ML estimates for known or invented materials

According to ML-r2SCAN with HSE06's shift, a-Zr-Ga-Hf-O-N (cation ratio Zr:Ga:Hf = 62:23:15, N/(N+O) = 0.5) (remark: a learned potential made the glass; this method failed a lab check) has a predicted Tauc band gap of 3.08 eV.
According to ML-r2SCAN with HSE06's shift, a-Ge–Sb–Te (7 at.% Ge, 19 at.% Sb and 74 at.% Te) (remark: a learned potential made the glass; this method failed a lab check) has a predicted Tauc band gap of 0.52 eV.
According to ML-r2SCAN with HSE06's shift, amorphous Ag96Nb4 oxynitride with 19% N (remark: a learned potential made the glass; this method failed a lab check) has a predicted Tauc band gap of 1.74 eV.
According to ML-r2SCAN with HSE06's shift, a-Sc₀.₂₈Zr₀.₂₉Si₀.₂₄Ti₀.₁₉Ox (remark: a learned potential made the glass; this method failed a lab check) has a predicted Tauc band gap of 4.55 eV.
At the ML-r2SCAN with HSE06's shift level, a-La₀.₆₇Zr₀.₂₄Ba₀.₀₉Ox (remark: a learned potential made the glass; this method failed a lab check) shows a predicted Tauc band gap of 5.04 eV.
At the ML-r2SCAN with HSE06's shift level, amorphous Si54Mg24Al13Sr9 oxynitride with 50% N (remark: a learned potential made the glass; this method failed a lab check) shows a predicted Tauc band gap of 4.77 eV.
According to ML-r2SCAN with HSE06's shift, amorphous Al75Si25 oxynitride with 64% N (remark: a learned potential made the glass; this method failed a lab check) has a predicted Tauc band gap of 4.44 eV.
According to ML-r2SCAN with HSE06's shift, amorphous Bi68Te32 oxide (remark: a learned potential made the glass; this method failed a lab check) has a predicted Tauc band gap of 3.34 eV.